ML estimates for materials that may not exist:

Within ML-HSE06+SOC, a GaAs0.4375Sb0.5625/Cd0.1875Mg0.8125S0.9375Te0.0625 heterostructure, coherently strained to (001)-oriented In0.875Al0.125P (remark: this method failed a lab check) is found to have a conduction band discontinuity ΔE_c (positive if higher in Cd0.1875Mg0.8125S0.9375Te0.0625) of 0.26 eV.
Within ML-r2SCAN+rVV10, a-Hf0.53Al0.47O0.88N0.59 (remark: a learned potential made the glass) is found to have a Young's modulus (Y) of 169 GPa.
ErPt3 on Si(001), with segregated Ir was studied in ML-r2SCAN with HSE06 band edges (remark: this method failed a lab check; 4f levels left out), where its Schottky barrier height for electrons equals 0.62 eV.
The (010) surface plane of In2SeS2 (Cc, monoclinic) was studied in ML-DFT (r2SCAN), where its ionization energy equals 6.12 eV.
Within ML-r2SCAN+U, K2Ni2TeO6 (C2/m, monoclinic) is found to have an elastic shear modulus of 47.3 GPa.
Within ML-r2SCAN+U, As2OF5 (C2) is found to have a conduction-band effective mass of 1.94 m_0.
Within ML-DFT (r2SCAN), the (11-20) surface of MgZrO3 (R3c) is found to have an adsorption energy E_ads of O at the r2SCAN level of 1.76 eV.
A neutral Ga vacancy in NbGa9Cu2Ge2Ru2 (P4/mmm) (Ga-rich) was studied in ML-DFT (r2SCAN), where its ΔE_f equals 0.63 eV.
Within ML-r2SCAN+rVV10, Cr3SiAs3 (P6_3/m, hexagonal) is found to have a formation energy of -0.19 eV per atom.
Within ML-r2SCAN+rVV10, Zn3Sn5Hg2Se10 (P3m1) is found to have a compression modulus of 47.3 GPa.
boron in nickel at 750 K was studied in ML-DFT (r2SCAN), where its ΔG_seg (bulk → GB) equals -1.60 eV.
Within ML-HSE06+SOC, a Cd0.9375Mg0.0625S/In0.375Al0.625As heterostructure, coherently strained to (001)-oriented AlAs (remark: this method failed a lab check) is found to have a valence band discontinuity ΔE_v (positive if higher in Cd0.9375Mg0.0625S) of -1.27 eV.
The (10-10) surface plane of KSnS2 (P6_3/mmc, hexagonal) was studied in ML-r2SCAN+rVV10, where its work function equals 3.51 eV.
YTa2O5N (Pnma, orthorhombic) was studied in ML-r2SCAN+U and HSE06, where its ε_s equals 37.9.
The (001) surface plane of Cr3AsBa (Pmma, orthorhombic) was studied in ML-DFT (r2SCAN), where its adsorption energy E_ads of O at the r2SCAN level equals -1.52 eV.
The (010) surface of K2CdTe2 (Ibam) was studied in ML-DFT (r2SCAN), where its adsorption energy E_ads of C at the r2SCAN level equals 4.80 eV.